Properties predicted by machine learning for real and hypothetical materials (not simulated directly):

Calculations on YBa₄SbSe₄ (I4/m, #87) with ML-HSE06 hybrid DFT yield a bandgap calculated with spin–orbit coupling (SOC) of 1.16 eV.

Calculations on ordered AuIn₁.₅Al₀.₅ (P4̄m2, #115) with ML-r2SCAN meta-GGA yield a bandgap calculated with spin–orbit coupling (SOC) of 0.00 eV.

With ML-r2SCAN+rVV10, we obtain for AuNdSrSe₃ (Pnma, #62) (remark: 4f levels left out) a bandgap calculated with spin–orbit coupling (SOC) of 1.25 eV.

Calculations on Bi₅AuSr₂ (I4mm, #107) with ML-r2SCAN+rVV10 yield a bandgap calculated with spin–orbit coupling (SOC) of 0.00 eV.

With ML-r2SCAN+U, we obtain for TiAcAsO₆ (C2/m, #12) a bandgap calculated with spin–orbit coupling (SOC) of 3.06 eV.

With ML-r2SCAN meta-GGA, we obtain for Ti₂Sc₆Mg₂Hf (I4/mmm, #139) a bandgap calculated with spin–orbit coupling (SOC) of 0.00 eV.

Calculations on BiSrSe₂H (P4/nmm, #129) with ML-r2SCAN+rVV10 yield a bandgap calculated with spin–orbit coupling (SOC) of 0.34 eV.

With ML-HSE06 hybrid DFT, we obtain for Ti₂Rb₃KO₆ (C2/m, #12) a bandgap calculated with spin–orbit coupling (SOC) of 5.35 eV.